Estimated by a model fitted to DFT

{"compound": "Pnma HfSi(210) on Pm-3n Cr3Si(100)", "method": "estimated r2SCAN+rVV10", "ideal work of separation [J/m^2]": 3.5}
{"compound": "ZrB2(10-11) on ThTe(111)", "method": "estimated r2SCAN+rVV10", "ideal work of separation [J/m^2]": 2.4}
{"compound": "Nb(110) on Gd3BiO3(100)", "method": "estimated r2SCAN+rVV10", "remark": "this method failed a lab check: work of separation", "ideal work of separation [J/m^2]": 2.7}
{"compound": "Ni3S2(10-11) on BeO2H2(001)", "method": "estimated r2SCAN+rVV10", "remark": "this method failed a lab check: work of separation", "ideal work of separation [J/m^2]": 0.4}
{"compound": "Nb2AlC(0001) on TaNi2(110)", "method": "estimated r2SCAN+rVV10", "ideal work of separation [J/m^2]": 5.2}
{"compound": "CuAl(10-1) on TmTl(110)", "method": "estimated r2SCAN+rVV10", "ideal work of separation [J/m^2]": 2.3}
{"compound": "ZrNi3(10-10) on YB12(100)", "method": "estimated r2SCAN+rVV10", "ideal work of separation [J/m^2]": 4.5}
{"compound": "β-W(110) on RbHoS2(0001)", "method": "estimated r2SCAN+rVV10", "remark": "this method failed a lab check: work of separation", "ideal work of separation [J/m^2]": 0.4}
{"compound": "Sn(110) on NbSi2(0001)", "method": "estimated r2SCAN+rVV10", "ideal work of separation [J/m^2]": 2}
{"compound": "MoP(10-11) on TiSi2(001) [Fddd]", "method": "estimated r2SCAN+rVV10", "ideal work of separation [J/m^2]": 4}
{"compound": "IrGe4(10-11) on PdAs2(100)", "method": "estimated r2SCAN+rVV10", "ideal work of separation [J/m^2]": 1.6}
{"compound": "SrMg(110) on ZnAl2S4(110)", "method": "estimated r2SCAN+rVV10", "remark": "this method failed a lab check: work of separation", "ideal work of separation [J/m^2]": 1.2}
{"compound": "Au(001) on WO2(111) (tugarinovite structure)", "method": "estimated r2SCAN+rVV10", "remark": "this method has passed no lab check, and failed one on pairs that react", "ideal work of separation [J/m^2]": 1.6}
{"compound": "Pt(110) on trigonal La2O3(0001)", "method": "estimated r2SCAN+rVV10", "remark": "this method failed a lab check: work of separation", "ideal work of separation [J/m^2]": 1.6}
{"compound": "W5Si3(100) on Cu15Si4(100)", "method": "estimated r2SCAN+rVV10", "ideal work of separation [J/m^2]": 3.4}
{"compound": "LaCd(100) on Ni(100)", "method": "estimated r2SCAN+rVV10", "ideal work of separation [J/m^2]": 3.7}
{"compound": "La(001) on Al-terminated Ti2AlN(0001)", "method": "estimated r2SCAN+rVV10", "remark": "this method has passed no lab check, and failed one on pairs that react", "ideal work of separation [J/m^2]": 2.1}
{"compound": "Ni2Si(100) on MgTe2(100)", "method": "estimated r2SCAN+rVV10", "remark": "this method failed a lab check: work of separation", "ideal work of separation [J/m^2]": 1.7}
{"compound": "TaB2(10-11) on Sr2NI(10-14)", "method": "estimated r2SCAN+rVV10", "remark": "this method failed a lab check: work of separation", "ideal work of separation [J/m^2]": 0.9}
{"compound": "Mg(0001) on C-terminated W2C(110)", "method": "estimated r2SCAN+rVV10", "remark": "this method has passed no lab check, and failed one on pairs that react", "ideal work of separation [J/m^2]": 2.4}
{"compound": "Pd(001) on TaSi2(11−21)", "method": "estimated r2SCAN+rVV10", "remark": "this method has passed no lab check, and failed one on pairs that react", "ideal work of separation [J/m^2]": 4.4}
{"compound": "WSe2(0001) on Ca3SiO(110)", "method": "estimated r2SCAN+rVV10", "ideal work of separation [J/m^2]": 0.6}
{"compound": "SiO2(101) [I-42d] on Ca3VN3(010)", "method": "estimated r2SCAN+rVV10", "ideal work of separation [J/m^2]": 2.2}
{"compound": "LaSb(100) on TaS2(0001)", "method": "estimated r2SCAN+rVV10", "ideal work of separation [J/m^2]": 1}